Machine-learning estimates, not calculations

ML-estimated r²SCAN+rVV10 run on TmTl(111) [Pm-3m]/W2C(010) [Pbcn] finished: work of interfacial separation = 3.5 J/m2
ML-estimated r²SCAN+rVV10 run on Al(111) [Fm-3m]/Ni2B(110) [I4/mcm] finished: work of interfacial separation = 4.26 J/m2